Surrogate-model predictions

| Compound | Functional | Remark | Work of separation W<sub>sep</sub> [J m⁻²] |
|---|---|---|---|
| P-43m Cu3VSe4(100) on I4mm BaSrTi2O6(110) [perovskite (100)] | estimated r²SCAN+rVV10 | - | 0.98 |
| Na(110) [Im-3m] covered by NdMg<sub>2</sub>(111) [Fd-3m] | estimated r²SCAN+rVV10 | - | 0.92 |
| CeO<sub>2</sub>(110) [Fm-3m] covered by SrBi<sub>2</sub>Ta<sub>2</sub>O<sub>9</sub>(100) [Cmc2<sub>1</sub>] | estimated r²SCAN+rVV10 | - | 1.38 |
| R-3c Ti2O3(11-20) on I41/amd Sn(110) | estimated r²SCAN+rVV10 | - | 0.84 |
| CaUO<sub>4</sub>(01-12) [R-3m] covered by PdAs<sub>2</sub>(100) [Pa-3] | estimated r²SCAN+rVV10 | this method failed a lab check: work of separation | 0.85 |
| Fm-3m Co2FeAl(110) on Fm-3m K2Te(110) | estimated r²SCAN+rVV10 | this method failed a lab check: work of separation | 0.91 |
| I4/mmm Hf3Te2(001) on R-3m Sr2NI(10-14) | estimated r²SCAN+rVV10 | this method failed a lab check: work of separation | 0.38 |
| P63/mmc Ru(10-11) on C2/m As2Te3(001) | estimated r²SCAN+rVV10 | this method failed a lab check: work of separation | 2.79 |
| Ag<sub>3</sub>Sn(001) [Pmmn] covered by LaZn(100) [Pm-3m] | estimated r²SCAN+rVV10 | - | 2.06 |
| Si(100) [Fd-3m] covered by LiPb(11-20) [R-3m] | estimated r²SCAN+rVV10 | this method failed a lab check: work of separation | 1.46 |
| F-43m AlAs(110) on P4/nmm LaSF(001) | estimated r²SCAN+rVV10 | - | 0.51 |
| BaGeF<sub>6</sub>(10-10) [R-3m] covered by RbDyO<sub>2</sub>(10-14) [R-3m] | estimated r²SCAN+rVV10 | - | 0.69 |
| AlAs(110) [F-43m] covered by V<sub>3</sub>Sn(110) [Pm-3n] | estimated r²SCAN+rVV10 | this method failed a lab check: work of separation | 3.17 |
| AlGaN<sub>2</sub>(010) [Pmc2<sub>1</sub>] [wurtzite (10-10)] covered by HoTl(110) [Pm-3m] | estimated r²SCAN+rVV10 | this method failed a lab check: work of separation | 2.42 |
| W(111) [Im-3m] covered by Tc(10-10) [P6<sub>3</sub>/mmc] | estimated r²SCAN+rVV10 | - | 5.3 |
| LiGaO<sub>2</sub>(100)/Bi(0001) interface | estimated r²SCAN+rVV10 | this method failed a lab check: a work of adhesion's change between two substrates | 0.62 |
| I4/mcm Ta2B(001) on Cmcm NiB(010) | estimated r²SCAN+rVV10 | - | 4.86 |
| Im-3m Li(111) on P-62m Pd2Si(0001) | estimated r²SCAN+rVV10 | - | 2.42 |
| LaOBr(001) [P4/nmm] covered by V<sub>3</sub>S(100) [I-42m] | estimated r²SCAN+rVV10 | this method failed a lab check: work of separation | 0.78 |
| Li<sub>2</sub>PdO<sub>2</sub>(001) [Immm] covered by SrHg(110) [Pm-3m] | estimated r²SCAN+rVV10 | this method failed a lab check: work of separation | 1.02 |
| Bi<sub>2</sub>TeO<sub>5</sub>(100) [Aem2] covered by Gd<sub>2</sub>BiO<sub>2</sub>(001) [I4/mmm] | estimated r²SCAN+rVV10 | this method failed a lab check: work of separation | 2.76 |
| Pm-3m ZrRu(110) on Fd-3m PrPt2(110) | estimated r²SCAN+rVV10 | - | 3.58 |
| Pm-3m LaPb3(111) on Fm-3m VH2(111) | estimated r²SCAN+rVV10 | - | 1.29 |
| Cu(100) [Fm-3m] covered by PtSi(011) [Pnma] | estimated r²SCAN+rVV10 | - | 2.71 |